Machine-learning estimates, not calculations

Q: What does ML-r2SCAN+rVV10 give for I4/mmm ZrH2(112) on P4/mmm CoPt(100)?
A: The ideal work of separation is 3.32 J/m2.